Within ML-r2SCAN, IrNi₂Co₃V₆ (C222, #21) is found to have an estimated band gap of 0.00 eV.